crystal; symmetry; theory; result
triclinic NbH₈Se₁₀NO₂; P1̄, #2; ML-r²SCAN; r2SCAN gap without the coupling 1.41 eV
tetragonal WO₃(001)/hexagonal ZnO(112̄0) stack; -; ML-r2SCAN+rVV10 with HSE06 band edges; conduction offset (film less substrate) -2.31 eV